Estimates for ideal, clean interfaces

formula & method & remark & ideal work of separation [J/m^2] \\
\hline
cubic TaC(100)/tetragonal PaAs2(001) & ML-estimated r²SCAN+rVV10 & - & 1.08 \\
I41/amd Sn(101) on Fm-3m NiSi2(111) & ML-estimated r²SCAN+rVV10 & - & 1.38 \\
P42/n Zr3Si(110) on Pnma CaTiO3(010) & ML-estimated r²SCAN+rVV10 & this method failed a lab check: work of separation & 3.1 \\
tetragonal WSi2(101)/TiSi2-type RuAl2(001) & ML-estimated r²SCAN+rVV10 & this method failed a lab check: work of separation & 3.23 \\
I4/mcm Ta5Si3(110) on Fm-3m Pt(111) & ML-estimated r²SCAN+rVV10 & - & 5.6 \\
rhombohedral B13C2(01-15)/hexagonal Hf(0001) & ML-estimated r²SCAN+rVV10 & - & 4.98 \\
monoclinic Pb2O3(100)/orthorhombic SrSnO3(001) & ML-estimated r²SCAN+rVV10 & - & 1.04 \\
orthorhombic HfSi(210)/MAX-phase Ti2AlN(0001) & ML-estimated r²SCAN+rVV10 & - & 3.9 \\
hexagonal YCu5(10-10)/CsCl-type TmTl(100) & ML-estimated r²SCAN+rVV10 & - & 2.86 \\
MAX-phase V2GaC(0001)/α-SnWO4(010) & ML-estimated r²SCAN+rVV10 & this method failed a lab check: work of separation & 1.38 \\
Pbcn AlTaO4(001) on I41/a SrZnF4(101) & ML-estimated r²SCAN+rVV10 & - & 1.21 \\
hexagonal Nb2AlC(0001)/CsCl-type SmRh(111) & ML-estimated r²SCAN+rVV10 & - & 3.78 \\
hexagonal AlB2(10-11)/C49 ZrSi2(021) & ML-estimated r²SCAN+rVV10 & - & 2.12 \\
tetragonal Ir3Si(001)/bcc Ta(110) & ML-estimated r²SCAN+rVV10 & - & 6.46 \\
trigonal Sc2C(01-11)/cubic SrO(100) & ML-estimated r²SCAN+rVV10 & this method failed a lab check: work of separation & 0.86 \\
rhombohedral LaCuO3(10-14)/fcc Pt(110) & ML-estimated r²SCAN+rVV10 & - & 2.37 \\